Estimates, from a fitted model

Columns: ML-estimated bulk modulus B [GPa]; ML-estimated highest optical mode frequency [cm-1]; ML-estimated thermal conductivity [W/(cm K)]; ML-estimated enthalpy of formation [eV/atom]; ML-estimated T_m [kelvins]
BaSr(FeAs)$_{4}$ is 68 270 0.0223 -0.62 1572
MgH is 43 930 0.71 -0.12 869
Cr$_{6}$Ge$_{3}$Bi$_{4}$Se$_{6}$S$_{12}$ is 50 370 0.0105 -0.59 1143
Fddd CaCo$_{2}$B$_{2}$ is 140 740 0.169 -0.36 1685
Re$_{0.81}$Mo$_{0.19}$ is 340 180 0.275 0.02 2855
Ag$_{3}$InF$_{6}$ is 57 500 0.0098 -1.76 826
CrC2O6 is 35 1700 0.063 -1.63 836
IF$_{3}$ is 13 600 0.0114 -1.33 355
CaBr$_{2}$O$_{6}$ is 30 840 0.0196 -0.78 726
K$_{0.1}$Cs$_{0.9}$Cl is 18 130 0.0065 -2.29 879
La$_{3}$Mn$_{3}$BiO$_{11}$ is 140 640 0.0257 -2.74 1841
CaCuSb$_{2}$O$_{7}$ is 130 800 0.0363 -1.87 1585
Fe$_{9}$Bi$_{5}$Br$_{2}$O$_{20}$ is 90 750 0.0259 -1.52 1387
C2/m H$_{2}$VO$_{3}$ is 44 2700 0.0359 -1.78 906
Tm$_{4}$MgCo is 58 220 0.0101 -0.21 1108
FeBiS$_{3}$ is 45 350 0.0165 -0.43 1095
Lu2YSn8 is 64 170 0.203 -0.52 1228
CdCeSb is 58 160 0.0141 -0.83 1539
Rb4Si5S3O21 is 45 1300 0.0165 -2.45 1057
I-42m Rb3ScO8 is 35 880 0.0110 -1.51 1001
CdH$_{2}$Se$_{2}$ is 18 2400 0.0212 -0.28 659
H4C2PdS4N8 is 12 3400 0.0293 0.23 446
Fm-3m RbI0.95Br0.05 is 11 83 0.0174 -1.72 902
Ti$_{4}$Nb$_{2}$O$_{13}$ is 180 870 0.0355 -3.11 1952
GdZn1.67Pt0.33 is 79 200 0.108 -0.59 1361
Sr2BaNi2(BiO4)2 is 80 670 0.0156 -2.03 1650
P6$_{3}$/mmc Hf$_{2}$SbC is 170 550 0.244 -0.92 2633
FeBi$_{2}$O$_{4}$ is 55 630 0.0193 -1.35 1196
Ce$_{2}$Hf$_{3}$TiCuO$_{12}$ is 150 800 0.0216 -3.45 2113
ZrVInC is 150 600 0.207 -0.60 2004
P2$_{1}$/c FeSeS is 130 410 0.074 -0.46 1316
VSiO4 is 140 1000 0.060 -2.78 1679